1. Mg4LaCa [F-43m, No. 216]: ML-r²SCAN Im ε_inter at ħω = 1.25 eV 29
2. Mo2Ni3Nb14Be21 [C2, No. 5]: ML-r²SCAN Im ε_inter at ħω = 1.25 eV 43
3. Zn7Sr2Ge [P-4m2, No. 115]: ML-r²SCAN Im ε_inter at ħω = 1.25 eV 24
4. SnIr2Mg2 [Immm, No. 71]: ML-r²SCAN Im ε_inter at ħω = 1.25 eV 14
5. Bi8Sn4Ga3Ba3 [P2/m, No. 10]: ML-r²SCAN Im ε_inter at ħω = 1.25 eV 36
6. Ag5Al3 [Pbam]: ML-r²SCAN Im ε_inter at ħω = 1.25 eV 26
7. Zn6Zr6Lu3YSm [I222, No. 23]: ML-r²SCAN Im ε_inter at ħω = 1.25 eV 33
8. Zr3PdLa2 [P6_3/mmc, No. 194]: ML-r²SCAN Im ε_inter at ħω = 1.25 eV 42
9. Al2Fe2La [I4/mmm, No. 139]: ML-r²SCAN Im ε_inter at ħω = 1.25 eV 31
10. Sn3Ir2RhCa3 [P-62m, No. 189]: ML-r²SCAN Im ε_inter at ħω = 1.25 eV 26
11. Sc3MnTa [C2/m, No. 12]: ML-r²SCAN Im ε_inter at ħω = 1.25 eV 31
12. SnIn8Tm3 [R3m, No. 160]: ML-r²SCAN Im ε_inter at ħω = 1.25 eV 48
13. Y2Ta2AsSi [P4mm]: ML-r²SCAN Im ε_inter at ħω = 1.25 eV 20
14. ZnPtLa [P-62m, No. 189]: ML-r²SCAN Im ε_inter at ħω = 1.25 eV 27
15. PtRhTa2 [Cmmm, No. 65]: ML-r²SCAN Im ε_inter at ħω = 1.25 eV 21
16. Al2Ga2NiSb6Au [I-4m2, No. 119]: ML-r²SCAN+rVV10 Im ε_inter at ħω = 1.25 eV 16
17. HfFe2Si [P4/mmm, No. 123]: ML-r²SCAN Im ε_inter at ħω = 1.25 eV 27
18. Ni24Ga2La3As7P3 [P4/nmm, No. 129]: ML-r²SCAN Im ε_inter at ħω = 1.25 eV 31
19. Pd2Ag8Fe7La10 [P-3m1, No. 164]: ML-r²SCAN Im ε_inter at ħω = 1.25 eV 30
20. Zn4Rh5Ge [I4_1/acd, No. 142]: ML-r²SCAN Im ε_inter at ħω = 1.25 eV 16
21. ZnVAlLa [R3m, No. 160]: ML-r²SCAN Im ε_inter at ħω = 1.25 eV 31
22. AlCo2Ti3 [Pmm2, No. 25]: ML-r²SCAN Im ε_inter at ħω = 1.25 eV 29
23. AlLa2YRu [P4/mmm]: ML-r²SCAN Im ε_inter at ħω = 1.25 eV 28
24. Nb3HC2O [I4/mmm, No. 139]: ML-r²SCAN Im ε_inter at ħω = 1.25 eV 24
25. Al3Cu5Y2 [P-4m2, No. 115]: ML-r²SCAN Im ε_inter at ħω = 1.25 eV 24
26. La5RuGa2 [Pbam]: ML-r²SCAN Im ε_inter at ħω = 1.25 eV 31
27. Sc2MgAl3 [P-3m1]: ML-r²SCAN Im ε_inter at ħω = 1.25 eV 29
28. InAgCoLa2 [P4/mmm, No. 123]: ML-r²SCAN Im ε_inter at ħω = 1.25 eV 24
29. Cd9BaSi4 [I4/mcm, No. 140]: ML-r²SCAN Im ε_inter at ħω = 1.25 eV 40
30. SrSc2Ni13Sn2 [P3m1]: ML-r²SCAN Im ε_inter at ħω = 1.25 eV 38
31. AgLa6Te5 [C2/m, No. 12]: ML-r²SCAN+rVV10 Im ε_inter at ħω = 1.25 eV 14
32. Zn4CrMn [C2/m, No. 12]: ML-r²SCAN Im ε_inter at ħω = 1.25 eV 33